Estimated by a model fitted to DFT

Rb₂Se(110) on BiInO₃(110)
functional: estimated r2SCAN+rVV10
work of separation: 0.78 J/m²

Na(110) on NbB(010) (CrB structure)
functional: estimated r2SCAN+rVV10
remark: this method has passed no lab check, and failed one on pairs that react
work of separation: 1.25 J/m²

P21/c MoO2(100) on P-3m1 SrMg2As2(0001)
functional: estimated r2SCAN+rVV10
remark: this method failed a lab check: work of separation
work of separation: 1.42 J/m²

F-43m ZnSe(110) on Pm-3m UO3(110)
functional: estimated r2SCAN+rVV10
work of separation: 0.83 J/m²

AlN(112̄0) on KAgO(101)
functional: estimated r2SCAN+rVV10
work of separation: 1.06 J/m²

AuSn₄(001) on Al(110)
functional: estimated r2SCAN+rVV10
work of separation: 1.22 J/m²

Pm-3n Nb3Sn(100) on F-43m InAs(100)
functional: estimated r2SCAN+rVV10
remark: this method failed a lab check: work of separation
work of separation: 2.49 J/m²

Au(110) on NdGa₂(101̄1)
functional: estimated r2SCAN+rVV10
work of separation: 2.66 J/m²

YIr₂(110) on CuGaS₂(110)
functional: estimated r2SCAN+rVV10
remark: this method failed a lab check: work of separation
work of separation: 2.31 J/m²

Rb₂Se₃(110) on KPrTe₂(0001)
functional: estimated r2SCAN+rVV10
work of separation: 0.42 J/m²

Fm-3m Ir(100) on C2/m Ga2O3(100)
functional: estimated r2SCAN+rVV10
remark: this method failed a lab check: work of separation
work of separation: 1.05 J/m²

ScNi₂(110) on CuAu(110)
functional: estimated r2SCAN+rVV10
work of separation: 3.54 J/m²

P63/mmc Cd(0001) on Fd-3m Bi2Ru2O7(110)
functional: estimated r2SCAN+rVV10
work of separation: 1.14 J/m²

Pt₂Si(112) on Al(110)
functional: estimated r2SCAN+rVV10
work of separation: 3.07 J/m²

SrF₂(110) on CaB₂O₄(001)
functional: estimated r2SCAN+rVV10
work of separation: 0.57 J/m²

Ag(100) on rhombohedral LaAlO₃(011̄2)
functional: estimated r2SCAN+rVV10
remark: this method failed a lab check: work of separation
work of separation: 0.85 J/m²

TiGe₂(111) on Ba₂TiO₄(001)
functional: estimated r2SCAN+rVV10
remark: this method failed a lab check: work of separation
work of separation: 0.84 J/m²

Pnma YScO3(001) on Pm-3m TlBr(110)
functional: estimated r2SCAN+rVV10
work of separation: 0.97 J/m²

ZrPtGe(100) on Ag(110)
functional: estimated r2SCAN+rVV10
work of separation: 2.61 J/m²

LuMg(100) on Mo₂N(101)
functional: estimated r2SCAN+rVV10
work of separation: 4.07 J/m²

NbTe₄(100) on WSi₂(001)
functional: estimated r2SCAN+rVV10
work of separation: 0.93 J/m²

Sb(0001) on cubic C(111)
functional: estimated r2SCAN+rVV10
remark: this method failed a lab check: work of separation
work of separation: 2.17 J/m²

Al(110) on hexagonal Si₃N₄(101̄0)
functional: estimated r2SCAN+rVV10
remark: this method failed a lab check: work of separation
work of separation: 2.81 J/m²

interface between Re(0001) and SiC(110) (zinc blende structure)
functional: estimated r2SCAN+rVV10
remark: this method failed its lab check
work of separation: 4 J/m²

TiAl(110) on PaAs(100)
functional: estimated r2SCAN+rVV10
work of separation: 2.62 J/m²

NdHg(110) on TaSb₂(001)
functional: estimated r2SCAN+rVV10
work of separation: 2.46 J/m²

BaNbO₃(110) on AgAlSe₂(103)
functional: estimated r2SCAN+rVV10
remark: this method failed a lab check: work of separation
work of separation: 1.29 J/m²

Ru(0001) on trigonal SiO₂(011̄1)
functional: estimated r2SCAN+rVV10
remark: this method failed a lab check: work of separation
work of separation: 1.94 J/m²

NbAu₂(112̄0) on Fe₃Al(100)
functional: estimated r2SCAN+rVV10
work of separation: 3.77 J/m²

interface between TiN(001) and Nb₂C(0001) (anti-CdI2 type)
functional: estimated r2SCAN+rVV10
remark: this method has passed no lab check, and failed one on pairs that react
work of separation: 3.04 J/m²

P-6m2 NbN(10-10) on R32 Ni3S2(01-12)
functional: estimated r2SCAN+rVV10
work of separation: 2.39 J/m²

AgAlS₂(101) on ZnAl₂O₄(100)
functional: estimated r2SCAN+rVV10
work of separation: 2.07 J/m²